Estimates for ideal, clean interfaces

body-centered cubic Nb(111)/cubic YN(100) stack; ML-estimated r2SCAN+rVV10 (remark: this method failed a lab check: work of separation); work of separation: 2.32 J/m^2
hexagonal Hf5Si3(10-10)/cubic RhSi(100) stack; ML-estimated r2SCAN+rVV10; work of separation: 3.98 J/m^2
interface between Ni(111) and Ca-terminated CaTiO3(010); ML-estimated r2SCAN+rVV10 (remark: this method failed a lab check: a work of adhesion's change between two substrates); work of separation: 1.19 J/m^2
orthorhombic CsPbBr3(010)/tetragonal AgLaOS(001) stack; ML-estimated r2SCAN+rVV10; work of separation: 0.8 J/m^2
cubic SrTl(110)/trigonal Ta2C(0001) stack; ML-estimated r2SCAN+rVV10; work of separation: 2.41 J/m^2
monoclinic MgV2O6(001)/hexagonal MoTe2(0001) stack; ML-estimated r2SCAN+rVV10; work of separation: 0.26 J/m^2
tetragonal BAsO4(100)/cubic SnF3(100) stack; ML-estimated r2SCAN+rVV10; work of separation: 0.44 J/m^2
hexagonal LaGa2(0001)/cubic TaIr3(100) stack; ML-estimated r2SCAN+rVV10; work of separation: 3.98 J/m^2